Estimates, from a fitted model

For each compound: ML-estimated band gap [eV]; ML-estimated highest phonon frequency [cm-1]
Ag₉Nd₆Ce₂Cs₃Te₁₉ | 0.79 175
LaBiO3 | 2.7 587
AlV2BiO8 | 2.4 958
DyNa₃S₃ | 3.3 288
SiBrO | 5.3 1088
Nd3Al(TeO)3 | 1.6 564
Nd₁₀S₁₉ | 2.0 352
SnCu₂Al₂Ce₄S₁₂ | 1.7 471